Estimates for ideal, clean interfaces

[ML-predicted r2SCAN+rVV10] MgB2(10−11)–Sr(001) interface (remark: this method has passed no lab check, and failed one on pairs that react): ideal work of separation = 1.55 J m⁻²
[ML-predicted r2SCAN+rVV10] rhombohedral NaLuS2(10-14)/rhombohedral LiCoO2(10-14): ideal work of separation = 0.58 J m⁻²
[ML-predicted r2SCAN+rVV10] monoclinic CoGe(001)/cubic AuZn(100): ideal work of separation = 3.12 J m⁻²
[ML-predicted r2SCAN+rVV10] Mo2C(101)–Tl(0001) interface (remark: this method has passed no lab check, and failed one on pairs that react): ideal work of separation = 1.82 J m⁻²
[ML-predicted r2SCAN+rVV10] δ-TaNi3(001)/hexagonal Hf3Al3C5(0001): ideal work of separation = 3.82 J m⁻²
[ML-predicted r2SCAN+rVV10] P4/mmm MnIr(112) on Fm-3m Ir(100): ideal work of separation = 5.09 J m⁻²
[ML-predicted r2SCAN+rVV10] delafossite PtCoO2(01-12)/m-LaVO4(011) (remark: this method failed a lab check: work of separation): ideal work of separation = 0.8 J m⁻²
[ML-predicted r2SCAN+rVV10] cubic Laves phase PrMg2(111)/D0a Cu3Al(100): ideal work of separation = 2.33 J m⁻²
[ML-predicted r2SCAN+rVV10] hcp Er(0001)/body-centered cubic Ta(111): ideal work of separation = 3.46 J m⁻²
[ML-predicted r2SCAN+rVV10] MgTiO3(0001)–Mg(0001) interface (remark: this method failed a lab check: a work of adhesion's change between two substrates): ideal work of separation = 0.66 J m⁻²
[ML-predicted r2SCAN+rVV10] cubic ZrRu(100)/hexagonal LaZn5(0001): ideal work of separation = 3.76 J m⁻²
[ML-predicted r2SCAN+rVV10] cubic Si(110)/orthorhombic SiS2(010): ideal work of separation = 0.2 J m⁻²
[ML-predicted r2SCAN+rVV10] hexagonal ZrB2(10-11)/cubic PbTe(110) (remark: this method failed a lab check: work of separation): ideal work of separation = 1.4 J m⁻²
[ML-predicted r2SCAN+rVV10] Ti-terminated Ti2SC(0001)–Rh(001) interface (remark: this method has passed no lab check, and failed one on pairs that react): ideal work of separation = 6.17 J m⁻²
[ML-predicted r2SCAN+rVV10] I41/a SrMoO4(101) on I222 Ag2BaSnSe4(001): ideal work of separation = 0.37 J m⁻²
[ML-predicted r2SCAN+rVV10] P63/mmc Cd(10-10) on Fd-3m Si(110) (remark: this method failed a lab check: work of separation): ideal work of separation = 1.6 J m⁻²
[ML-predicted r2SCAN+rVV10] Pm-3m TiTc(111) on P63mc CdS(0001)A (remark: this method failed a lab check: work of separation): ideal work of separation = 3.04 J m⁻²
[ML-predicted r2SCAN+rVV10] hexagonal Zr(10-10)/tetragonal NbPd3(112): ideal work of separation = 3.95 J m⁻²
[ML-predicted r2SCAN+rVV10] Fd-3m MgAl2O4(110) on Fm-3m LiBr(110): ideal work of separation = 0.92 J m⁻²
[ML-predicted r2SCAN+rVV10] orthorhombic Pd3S(001)/tetragonal MoO2(101): ideal work of separation = 1.67 J m⁻²
[ML-predicted r2SCAN+rVV10] Cmce CoGe2(111) on Pmmn CuTe(001): ideal work of separation = 0.47 J m⁻²
[ML-predicted r2SCAN+rVV10] PdSi(111)–CoAl(110) interface (remark: this method has passed no lab check, and failed one on pairs that react): ideal work of separation = 3.39 J m⁻²
[ML-predicted r2SCAN+rVV10] Pm-3m Ca3PN(110) on I41/amd GdVO4(100): ideal work of separation = 1.05 J m⁻²
[ML-predicted r2SCAN+rVV10] cubic ZnSe(100)/cubic KMnF3(100): ideal work of separation = 0.86 J m⁻²
[ML-predicted r2SCAN+rVV10] hexagonal Re(10-10)/tetragonal LaOCl(001) (remark: this method failed a lab check: work of separation): ideal work of separation = 0.55 J m⁻²
[ML-predicted r2SCAN+rVV10] cubic HfN(100)/cubic BaSnO3(100) (remark: this method failed a lab check: work of separation): ideal work of separation = 2.92 J m⁻²
[ML-predicted r2SCAN+rVV10] Im-3m Li(100) on F-43m SiGe(110) (remark: this method failed a lab check: work of separation): ideal work of separation = 2.31 J m⁻²
[ML-predicted r2SCAN+rVV10] Pm-3m SmRh(100) on P21 HfZrO4(001) [ferroelectric hafnia (100)] (remark: this method failed a lab check: work of separation): ideal work of separation = 2.49 J m⁻²
[ML-predicted r2SCAN+rVV10] CsCl-type TiTc(100)/tetragonal Ba2Nb5O9(001): ideal work of separation = 2.32 J m⁻²
[ML-predicted r2SCAN+rVV10] high-temperature BaGeO3(001)/grossite CaAl4O7(100): ideal work of separation = 1 J m⁻²
[ML-predicted r2SCAN+rVV10] cubic ScAl3(111)/cubic LaS(100): ideal work of separation = 1.31 J m⁻²
[ML-predicted r2SCAN+rVV10] cubic V3Si(110)/cubic Ca(100): ideal work of separation = 2.24 J m⁻²